formula  space group  system  theory  remark  result
RhRuSe4  P21/c  Rh and Ru on each other's sites, charge: 0  ML-r²SCAN  -  ΔE for site exchange of a nearby atom pair 0.03 eV
film of TiAl$_3$(112) on AlGa$_3$N$_4$(010) [wurtzite (11-20)]  -  -  ML-r²SCAN+rVV10  this method failed a lab check  interfacial work of separation 2.40 J m⁻²
monoclinic Al$_{35}$SiAs$_{18}$P$_{18}$  Pm  Al_As + As_Al antisite pair, charge: 0  ML-r²SCAN  -  ΔE for site exchange of a nearby atom pair 2.41 eV
monolayer SnO contacted by RuO$_2$(110)  -  -  ML-r²SCAN+rVV10  -  unrelaxed W$_{sep}$ 1.58 J m⁻²